{"formula": "Ga2SiS", "sg": "P-4m2", "case": "temperature: 300", "xc": "ML-r2SCAN", "directionally averaged lattice thermal conductivity κl at 300 K for a monoisotopic composition (Peierls–Boltzmann equation, r2SCAN) [W/m-K]": 17.2}
{"formula": "Cs3TaTe2S2", "sg": "Pnma", "case": "temperature: 300", "xc": "ML-r²SCAN+rVV10", "directionally averaged lattice thermal conductivity κl at 300 K for a monoisotopic composition (Peierls–Boltzmann equation, r2SCAN) [W/m-K]": 0.264}
{"formula": "KMgScCu2S4", "sg": "#62", "case": "at 300 K", "xc": "ML-r2SCAN", "lattice contribution to thermal conductivity in the isotopically pure limit [W/m-K]": 1.15}
{"formula": "SmGaTe2", "sg": "#11", "case": "at 300 K", "xc": "ML-r²SCAN+rVV10", "lattice contribution to thermal conductivity in the isotopically pure limit [W/m-K]": 1.13}
{"formula": "NaMg2BO4", "sg": "Pc", "case": "temperature: 300", "xc": "ML-r2SCAN", "directionally averaged lattice thermal conductivity κl at 300 K for a monoisotopic composition (Peierls–Boltzmann equation, r2SCAN) [W/m-K]": 9.9}
{"formula": "Ag2CdGeTe4", "sg": "P1", "xc": "ML-r2SCAN", "directionally averaged lattice thermal conductivity κl at 300 K for a monoisotopic composition (Peierls–Boltzmann equation, r2SCAN) [W/m-K]": 0.82}
{"formula": "CaZnS2", "sg": "#166", "xc": "ML-r2SCAN", "directionally averaged lattice thermal conductivity κl at 300 K for a monoisotopic composition (Peierls–Boltzmann equation, r2SCAN) [W/m-K]": 2.30}
{"formula": "BaMn2Sb2", "sg": "#139", "case": "at 300 K", "xc": "ML-r2SCAN", "lattice contribution to thermal conductivity in the isotopically pure limit [W/m-K]": 2.47}
{"formula": "La2Cr4O15", "sg": "#14", "case": "at 300 K", "xc": "ML-r2SCAN", "lattice contribution to thermal conductivity in the isotopically pure limit [W/m-K]": 0.83}
{"formula": "Sr3Zr3Zn9CN13", "sg": "#8", "case": "at 300 K", "xc": "ML-r2SCAN", "lattice contribution to thermal conductivity in the isotopically pure limit [W/m-K]": 3.20}
{"formula": "YbAl2As2O7", "sg": "#155", "case": "at 300 K", "xc": "ML-r2SCAN", "lattice contribution to thermal conductivity in the isotopically pure limit [W/m-K]": 3.3}
{"formula": "Ba7Zr9Ti3P2O28", "sg": "P-6c2", "xc": "ML-r2SCAN", "directionally averaged lattice thermal conductivity κl at 300 K for a monoisotopic composition (Peierls–Boltzmann equation, r2SCAN) [W/m-K]": 2.35}
{"formula": "Sr2SeSO8", "sg": "P42/mnm", "case": "at 300 K", "xc": "ML-r2SCAN", "lattice contribution to thermal conductivity in the isotopically pure limit [W/m-K]": 2.00}
{"formula": "SrMg12Fe3C2O22", "sg": "#2", "case": "at 300 K", "xc": "ML-r²SCAN+U", "lattice contribution to thermal conductivity in the isotopically pure limit [W/m-K]": 3.9}
{"formula": "YV3CrO5F12", "sg": "#4", "case": "at 300 K", "xc": "ML-r²SCAN+U", "lattice contribution to thermal conductivity in the isotopically pure limit [W/m-K]": 1.39}
{"formula": "Li3Cd2AgGe2S8", "sg": "P3221", "xc": "ML-r²SCAN+rVV10", "directionally averaged lattice thermal conductivity κl at 300 K for a monoisotopic composition (Peierls–Boltzmann equation, r2SCAN) [W/m-K]": 1.16}